Surrogate-model predictions

Formula & Space group & Case & Method & Migration barrier [eV] \\
\hline
rhombohedral LaAlO$_3$ & R$\bar{3}$c & migration of the Br interstitial, rhombohedral, q=-1 & ML-estimated HSE06 & 1.14 \\